Estimates for ideal, clean interfaces

Compound & Method & Remark & Result \\
\hline
hexagonal Zr(10-11)/mullite-type Bi$_2$Al$_4$O$_9$(010) junction & surrogate r2SCAN+rVV10 & this method failed a lab check: work of separation & work of separation (WoS) 3.4 J m⁻² \\
Mn5Si3-type Ti$_5$Si$_3$(10−10) with a RuAl(110) overlayer & surrogate r2SCAN+rVV10 & this method has passed no lab check, and failed one on pairs that react & interfacial cleavage energy 4.9 J m⁻² \\